ML estimates (not first-principles results).

Hf3ZrN4 (space group P63/mmc) / ML-r2SCAN / smallest eigenvalue of the unscreened plasma frequency tensor 3.74 eV
orthorhombic MoNi (space group Pmma, #51) / ML-r2SCAN / F_vib(1000 K) -336 meV/atom
trigonal Y3Ti2N4 (space group P-3m1, #164) / ML-r²SCAN+rVV10 / elastic modulus c44 59.8 GPa
monoclinic RbGdMo2O8 (space group C2/c, #15) / ML-r2SCAN / centroid of the phonon DOS 359 cm-1
hexagonal ScZrSe3 (space group P-6c2, #188) / ML-r2SCAN / elastic modulus (E) 81 GPa
Rh4Ir3Cu (space group C2/m) / ML-r2SCAN / 450 nm reflectance 74.9 %
Sr3Ti2Sn4 (space group C2/m) / ML-r2SCAN / Re(ε) at 633 nm 8.0
LiCo3O4 (space group I4/mmm) / ML-r²SCAN+rVV10 / density of states at the Fermi energy 0.232 per eV per atom
R-3m NaScO2 (0001)/Ia-3 Lu2O3 (110) / ML-r²SCAN+rVV10 with HSE06 band edges / CBO (NaScO2 − Lu2O3) 0.30 eV
interface between ZrGe and AlAs (001) / ML-r²SCAN with HSE06 band edges (remark: this method failed a lab check) / ΦBp 1.28 eV
orthorhombic Y9Ti6Al2Re3Si (space group Cmcm, #63) / ML-r2SCAN / Fermi-surface rms average of vF 1.75 ×10⁵ m/s
tetragonal Sc9Sb5O5 (space group I4/mmm, #139) / ML-r²SCAN+rVV10 / net magnetic moment μ 0.000 μB per atom